ML-DFT-HSE06 gives LiRe3N6 (P63/mcm) a predicted E_gap of 0.0 eV.
ML-DFT-HSE06 gives Ni15PdSi8O32 (C2/m) a predicted E_gap of 3.2 eV.
ML-DD-r²SCANH with spin-orbit coupling predicts that PbY10Se8S8 (R-3m) has a predicted E_gap of 2.8 eV.
ML-DFT-HSE06 predicts that Rb4CaU3O12 (Im-3m) has a predicted E_gap of 3.9 eV.
ML-DFT-HSE06 gives C17H9ClN2O2 (P-1) a predicted E_gap of 2.7 eV.
ML-GW (G0W0@r²SCAN) gives KAgF6 (R-3m) a predicted E_gap of 4.7 eV.
ML-GW (G0W0@HSE06) gives CAs2O6 (P-31m) a predicted E_gap of 5.5 eV.
ML-DD-RSH-CAM with spin-orbit coupling predicts that Mg2Be2CdHgSe6 (Cc) has a predicted E_gap of 3.0 eV.
ML-DFT-HSE06 predicts that Sr2InSbO6 (Fm-3m) has a predicted E_gap of 3.2 eV.
ML-DFT-HSE06 gives KGaTe2 (I4/mcm) a predicted E_gap of 1.4 eV.
ML-DFT-HSE06 predicts that Ag2SrPtS4 (P2/m) has a predicted E_gap of 0.2 eV.
an ML model of an optimally tuned hybrid with spin-orbit coupling predicts that SrSbF5 (Pbcm) has a predicted E_gap of 8.3 eV.
ML-DFT-HSE06 gives Fr3AgNp2O9 (P-3m1) a predicted E_gap of 2.0 eV.
ML-DFT-HSE06 gives NaPtAtSe6 (P312) a predicted E_gap of 1.2 eV.
ML-GW (G0W0@r²SCAN) predicts that Sr2Ca2As2S (I4/mmm) has a predicted E_gap of 2.0 eV.
ML-DFT-HSE06 predicts that Ge6H3ClF5P (P-1) has a predicted E_gap of 3.2 eV.